Within ML-DFT-r2SCAN, the neutral Vac_Cu defect in Ni2CuO3 [Immm] (Cu-rich chemical potentials) is found to have a defect formation energy of 1.55 eV.
the TiTe2/monolayer HfSe2 contact was studied in ML-r2SCAN+rVV10 with HSE06 band edges (remark: this method failed a lab check), where its φ_Bn equals 0.31 eV.
Within ML-DFT-r2SCAN, YIW3O12 [Pc] is found to have a shear elastic modulus of 32.4 GPa.
β-Al0.5Ga1.5O3/β-Al1.25Ga0.75O3 on β-Al0.25In0.25Ga1.5O3(001) was studied in an ML model of a dielectric-dependent hybrid + spin-orbit coupling (remark: this method failed a lab check), where its hole barrier from β-Al0.5Ga1.5O3 into β-Al1.25Ga0.75O3 equals 0.22 eV.
Within ML-DFT-r2SCAN, Ta6Mn2Fe10Co3 [R-3m] is found to have a formation energy of -0.08 eV atom⁻¹.
FeSc3O6 [P1] (T/K = 300) was studied in ML-r2SCAN+U, where its lattice thermal conductivity κ_pure of isotopically pure material equals 9.8 W/(m K).
Within ML-DFT-r2SCAN, Bi2MgNb2O9 [I4/mmm] is found to have a high-frequency dielectric constant ε_∞ (r2SCAN) of 5.95.
Within ML-DFT-PBEsol, the (11-21) surface plane of Cu2PdGa [P6_3/mmc] is found to have a surface energy σ of 1.49 J/m^2.
Within ML-DFT-r2SCAN, the (10-12) surface plane of YCuMo4PtRh2 [P-3m1] is found to have a vacuum work function of 4.14 eV.
Cs3Ag7 [Cmmm] was studied in ML-DFT-r2SCAN, where its formation energy equals 0.04 eV atom⁻¹.
amorphous Hf0.9Ca0.1O1.9 on GaN was studied in ML-r2SCAN with hybrid band edges (remark: a learned potential made the glass; this method failed a lab check), where its conduction-band offset ΔE_c (Hf0.9Ca0.1O1.9 minus GaN) equals 1.93 eV.
Within ML-r2SCAN+U, the (011) surface plane of Sn3WO6 [P1] (from the bulk band edges) is found to have an ionization energy of 5.47 eV.
Chlorine vacancy migration in Eu4OCl6 [P6_3mc] (ion charge: -1, path: the easiest) was studied in ML-HSE06 on a learned potential's paths, where its migration energy ΔE_m equals 0.50 eV.
MgAl2GeAs4 [I-42m] was studied in ML-r2SCAN+rVV10, where its bulk elastic modulus equals 69 GPa.
Within ML-DFT-r2SCAN, CsBi3F10 [Fm-3m] is found to have an electron band mass of 1.71 m₀.
Within ML-DFT-r2SCAN, LiInO2 [Pna2_1] is found to have a Tr(κ_L)/3 of the isotopically pure material at 300 K (BTE, r2SCAN functional) of 10.8 W/(m K).